Surrogate-model predictions

ML-predicted HSE06 predicts that a Br_O substitution next to Mn in place of one Hf atom in baddeleyite-type HfO2 has a binding energy associated with Br_O(+3) + Mn_Hf(+1) → Br_O–Mn_Hf(+4) of 0.11 eV. ML-HSE06 predicts that C on the Si site next to Sn at a Si site in 4H-SiC has a binding energy at E_F = the valence band's top of 0.19 eV.